Machine-learning estimates for known or invented materials

We ran ML-r2SCAN+rVV10 with HSE06 band edges on Sb(0001) deposited on CaTiO<sub>3</sub>(001) and found that its E<sub>c</sub> − E<sub>F</sub> at the interface is 0.86 eV. When CuAu(101) on Ca-ended CaTiO3(010) (orthorhombic perovskite structure) is calculated with ML-r2SCAN+rVV10 with HSE06 band edges, the E<sub>c</sub> − E<sub>F</sub> at the interface is 1.47 eV. When Co(0001) deposited on CaMoO<sub>4</sub>(001) is calculated with ML-r2SCAN+rVV10 with HSE06 band edges, the E<sub>c</sub> − E<sub>F</sub> at the interface is 0.72 eV. We ran ML-r2SCAN+rVV10 with HSE06 band edges on Zn(0001) deposited on MgWO<sub>4</sub>(010) and found that its E<sub>c</sub> − E<sub>F</sub> at the interface is 0.84 eV. When Cd(0001) deposited on CdF<sub>2</sub>(110) is calculated with ML-r2SCAN+rVV10 with HSE06 band edges, the E<sub>c</sub> − E<sub>F</sub> at the interface is 0.47 eV. We ran ML-r2SCAN+rVV10 with HSE06 band edges on CuZn(110) deposited on BaSO<sub>4</sub>(100) and found that its E<sub>c</sub> − E<sub>F</sub> at the interface is 3.32 eV. We ran ML-r2SCAN+rVV10 with HSE06 band edges on Pd(001) on Y2SiO5(−111) (X2 oxyorthosilicate structure) and found that its E<sub>c</sub> − E<sub>F</sub> at the interface is 3.60 eV. When Au(111) deposited on ScN(001) is calculated with ML-r2SCAN+rVV10 with HSE06 band edges, the E<sub>c</sub> − E<sub>F</sub> at the interface is 0.18 eV.